Ba2Nb2O7 (space group Cmc21), (010) surface by ML-DFT (r2SCAN) → surface energy 0.4 J/m²
GaS2 (space group R3m), (11-20) surface by ML-r2SCAN+rVV10 → surface energy 0.3 J/m²
rhombohedral Ca₂Pt₃Sn (space group R3̄m), (123̄2) facet by ML-DFT (r2SCAN) → surface energy 1.1 J/m²
triclinic F₆₄HfSi₁₅ (space group P1), (111) facet by ML-r2SCAN+rVV10 → surface energy 0.1 J/m²
Au4Mn2CoSn (space group R-3m), (01-15) surface by ML-DFT (r2SCAN) → surface energy 1.0 J/m²
Ni11Mg4 (space group P-1), (010) surface by ML-DFT (r2SCAN) → surface energy 1.9 J/m²
rhombohedral Sc₂Te₃ (space group R3̄m), (112̄6) facet by ML-DFT (r2SCAN) → surface energy 0.4 J/m²
Ba15ZnNi2P9O36 (space group P21), (100) surface by ML-DFT (r2SCAN) → surface energy 0.6 J/m²